1. Hf₃TiN (Cm): ML-r²SCAN elastic constant (C11) 252 GPa
2. NaSr₃Li₂B₃O₉ (P6₃mc): ML-DD-r2SCANH excess of the least direct gap over the band gap by DD-r2SCANH 0.00 eV
3. Fe(IO₃)₂ (P2₁), calculated at 300 K: ML-r²SCAN lattice thermal conductivity 2.0 W/(m K)
4. Sb₁₈H₁₇Cl₂NO₅ (P1): ML-r²SCAN r2SCAN gap without the coupling 1.2 eV